Neural-network predictions for possibly hypothetical materials (not simulated directly)

ML-HSE06 hybrid DFT gives P on the C site in Y4C7 (P21/c) (remark: further charges may be stable) a trap level Et − Ev (1+/0) of 0.7 eV.
ML-HSE06 hybrid DFT gives an O vacancy defect in Ca12H18Pb2C19O17 (P-1) (remark: further charges may be stable) a trap level Et − Ev (1+/0) of 2.0 eV.